Machine-learning estimates, not calculations

Compound  Space group  Case  Theory  Result
Ge  -  F atom at an interstitial site [+1], diamond-cubic  ML-r2SCAN  energy barrier for diffusion (excluding formation) 1.34 eV
HfO2  P21/c  Pd interstitial with charge 0, monoclinic  surrogate r2SCAN  activation energy for migration 2.34 eV
BeO  -  +1 state of Sb on interstitial sites, wurtzite  surrogate HSE06  energy barrier for diffusion (excluding formation) 1.44 eV
Si  -  C on interstitial sites in the -2 charge state, diamond-cubic  estimated r2SCAN  kinetic barrier to long-range diffusion 0.62 eV
zinc-blende ZnS  -  Ti_Zn + V_Zn complex, q = -2  estimated HSE06  migration barrier 1.63 eV
rhombohedral LaAlO3  -  interstitial Co [0]  surrogate r2SCAN  migration barrier 1.35 eV
ZnSe  -  interstitial Ga atom in charge state +3, zinc-blende  ML-predicted r2SCAN  hopping barrier for long-range diffusion 1.27 eV
SrTiO3  -  F_i in charge state +1, tetragonal  ML-predicted HSE06  migration barrier 2.14 eV
MgO  -  vacancy-assisted Br on O sites (with V_O) [-1], rock-salt  estimated r2SCAN  kinetic barrier to long-range diffusion 4.95 eV
rutile SnO2  -  interstitial Sb atom, q = +1  ML-HSE06  rate-limiting migration barrier 0.82 eV
BAs  F-43m  migration of interstitial Sb, zinc-blende, charge +3  estimated HSE06  rate-limiting migration barrier 2.71 eV
InP  -  Te on interstitial sites in charge state 0, zinc-blende  ML-estimated r2SCAN  activation energy for migration 0.92 eV
TiO2  I41/amd  migration of interstitial tantalum, anatase, charge +2  ML-estimated r2SCAN  rate-limiting migration barrier 1.58 eV
TiN  Fm-3m  lithium migration by the vacancy mechanism, rock-salt, on N's site, paired with a vacancy of N  ML-r2SCAN  activation energy for migration 3.38 eV
In2O3  -  Ag atom at an interstitial site, q = +2, bixbyite  ML-predicted r2SCAN  migration barrier 0.77 eV
orthorhombic Si2N2O  -  interstitial Ta atoms with charge 0  surrogate r2SCAN  hopping barrier for long-range diffusion 0.94 eV
C  Fd-3m  migration of interstitial Ni, diamond-cubic, charge +2  ML-r2SCAN  energy barrier for diffusion (excluding formation) 2.35 eV
AlN  P63mc  Ta atom at an interstitial site carrying total charge +3, wurtzite  ML-estimated r2SCAN  migration energy 1.78 eV
NiSi2  Fm-3m  P migration by the vacancy mechanism, fluorite-type, on Ni's site, paired with a vacancy of Ni  ML-r2SCAN  energy barrier for diffusion (excluding formation) 2.83 eV
quartz-type GeO2  -  I atom at an interstitial site, q = +1  ML-estimated r2SCAN  rate-limiting migration barrier 0.73 eV
HfSiO4  I41/amd  +2 state of mobile interstitial C, zircon-type  ML-predicted HSE06  rate-limiting migration barrier 1.59 eV
Y3Al5O12  -  S_O + V_O complex carrying total charge 0, garnet  ML-r2SCAN  activation energy for migration 3.56 eV
β-Ga2O3  -  He atom at an interstitial site, q = 0  ML-r2SCAN  migration barrier 0.45 eV
CdTe  -  +3 state of W on interstitial sites, zinc-blende  ML-estimated HSE06  migration barrier 1.41 eV
SiC  -  Fe_C–V_C pair, q = +1, 4H  estimated r2SCAN  energy barrier for diffusion (excluding formation) 4.73 eV
bixbyite Sc2O3  -  Ag interstitial with charge +2  ML-estimated r2SCAN  migration barrier 1.68 eV
ZrSiO4  -  Cl substituting O and migrating via a O vacancy carrying total charge +3, zircon-type  ML-estimated r2SCAN  migration barrier 2.69 eV